Estimates, from a fitted model

compound | ML-estimated bulk modulus [gigapascals]
GeSb2S4 | 26.6
Pb0.996S0.7808Se0.1952I0.028 | 51
Al8V5 (R3m, no. 160) | 130
Tb2Te3 | 54
Pr2Ti2O7 (Fd-3m) | 183
Fe(BiS2)2 | 40.0
Ca10As6H2O26 | 81
ZnCuS2 | 80
BaSr5MnCr2O10 | 116
Cs3Li2Y3TiO9 | 72
Te0.9Se0.1 | 20.3
TiRh2Ge2 | 177
KAgSmTaO5 | 103
H4IO6PV4 (P6/mmm) | 69
KSn13 | 41.6
Sr3WTi0.01V0.99O8.5 (R-3m, no. 166) | 78
Ti0.2W0.8B2 | 316
Ba5As4 | 35.5
MgSi2O5 | 172
Sn0.206Si0.824Te | 31.2
Li2Ce(PO4)2 (P21/c, no. 14) | 66
As0.98Sb0.02F5 | 8.2
Hg2Sb2O7 | 159
Ba1.95Hg0.05MnSe3 | 41.7